Estimates for ideal, clean interfaces

We ran ML-predicted r²SCAN+rVV10 on the monoclinic Cu6Sn5 (001)/trigonal Te (10-10) interface (remark: this method failed a lab check: work of separation) and found that its work of separation is 1.02 J m-2.
We ran ML-predicted r²SCAN+rVV10 on the orthorhombic perovskite LaCrO3 (100)/orthorhombic Bi2GeO5 (100) interface and found that its work of separation is 2.19 J m-2.
We ran ML-predicted r²SCAN+rVV10 on the rhombohedral BiI3 (0001)/trigonal AgScSe2 (0001) interface and found that its work of separation is 0.5 J m-2.
We ran ML-predicted r²SCAN+rVV10 on the monoclinic Pt6Si5 (001)/4H SiC (0001)B interface (remark: this method failed a lab check: work of separation) and found that its work of separation is 3.31 J m-2.
When Fd-3m SrPd2(110) on Pbca ZnAs(010) is calculated with ML-predicted r²SCAN+rVV10 (remark: this method failed a lab check: work of separation), the work of separation is 2.05 J m-2.
We ran ML-predicted r²SCAN+rVV10 on P212121 BaSiO3(001) on Fm-3m NaI(100) and found that its work of separation is 0.48 J m-2.
We ran ML-predicted r²SCAN+rVV10 on the cubic CoSi2 (110)/orthorhombic Ir2Si (010) interface and found that its work of separation is 4.43 J m-2.
When the hexagonal NbAu2 (10-11)/monoclinic LaNbO4 (110) interface is calculated with ML-predicted r²SCAN+rVV10 (remark: this method failed a lab check: work of separation), the work of separation is 1.17 J m-2.
We ran ML-predicted r²SCAN+rVV10 on the cubic ZrOS (100)/tetragonal AgLaOS (102) interface and found that its work of separation is 1.57 J m-2.
When the tetragonal PdHg (110)/tetragonal TiAl3 (001) interface is calculated with ML-predicted r²SCAN+rVV10, the work of separation is 2.82 J m-2.
We ran ML-predicted r²SCAN+rVV10 on Pnma YScO3(100) on Cmc21 Bi2SiO5(110) and found that its work of separation is 1.29 J m-2.
When the orthorhombic CrB (021)/palmierite-type Ba3V2O8 (0001) interface is calculated with ML-predicted r²SCAN+rVV10 (remark: this method failed a lab check: work of separation), the work of separation is 0.46 J m-2.
We ran ML-predicted r²SCAN+rVV10 on the hexagonal LaGa2 (10-11)/hexagonal WN (10-10) interface and found that its work of separation is 1.85 J m-2.
We ran ML-predicted r²SCAN+rVV10 on the D8m W5Si3 (100)/cubic Laves phase MgCu2 (100) interface and found that its work of separation is 3.35 J m-2.
When the trigonal CaMg2As2 (0001)/cubic PbS (111) interface is calculated with ML-predicted r²SCAN+rVV10, the work of separation is 0.81 J m-2.
When the hexagonal HfB2 (0001)/cubic AcH2 (111) interface is calculated with ML-predicted r²SCAN+rVV10, the work of separation is 2.61 J m-2.